Q: What does ML-DFT-r2SCAN give for the (110) surface of Y2MgS4 (Cmmm)?
A: The ionization potential is 5.43 eV.

Q: What does ML-r²SCAN+rVV10 with HSE06 band edges give for aluminum arsenide (110) grown on potassium auride oxide (110)?
A: The valence band step from K3AuO to AlAs is -1.07 eV.